| Compound | Method | Remark | Elastic modulus [GPa] |
|---|---|---|---|
| amorphous aluminum calcium magnesium silicon oxynitride (Al₀.₅₂Ca₀.₂₁Mg₀.₁₅Si₀.₁₂O₁.₀₉₁N₀.₁₉₃) | ML-r2SCAN+rVV10 | a learned potential made the glass | 120 |
| a-N₀.₄₁Si₀.₂₈C₀.₁₉O₀.₁₂ (2.773 g/cm3) | ML-r2SCAN+rVV10 | a learned potential made the glass | 219 |
| Ta₀.₅₂Ga₀.₂₂Si₀.₁₆Sn₀.₁ metallic glass | ML-r2SCAN+rVV10 | a learned potential made the glass | 149 |
| a-C₀.₉₄Al₀.₀₆ (2.289 g/cm3) | ML-r2SCAN+rVV10 | a learned potential made the glass | 271 |
| amorphous Zr60Ti15Ni25 | ML-r2SCAN | a learned potential made the glass; the modulus is about 15% above a fully relaxed glass's | 73 |
| a-SiNH (atomic ratio Si:N:H = 78:18:4, 2.154 g/cm3) | ML-r2SCAN+rVV10 | a learned potential made the glass | 107 |
| amorphous zirconium boron barium oxynitride (Zr₀.₅B₀.₄₄Ba₀.₀₆O₁.₀₈₆N₀.₄₂₂) | ML-r2SCAN+rVV10 | a learned potential made the glass | 102 |
| a-Nb₀.₃₆Te₀.₃₂La₀.₃₂O₂.₀₂ | ML-r2SCAN+rVV10 | a learned potential made the glass | 59 |
| a-Te₀.₆₈Ge₀.₂Sb₀.₁₂ | ML-r2SCAN+rVV10 | a learned potential made the glass | 21.2 |
| a-Nb₀.₆₃Ti₀.₁₈Ta₀.₁₄Zr₀.₀₅O₂.₃₈ | ML-r2SCAN+rVV10 | a learned potential made the glass | 80 |
| amorphous Fe46B38Co16 | ML-r2SCAN | a learned potential made the glass; the modulus is about 15% above a fully relaxed glass's | 221 |
| a-B₀.₇₇Hf₀.₁₆Ta₀.₀₇Ox | ML-r2SCAN+rVV10 | a learned potential made the glass | 49.9 |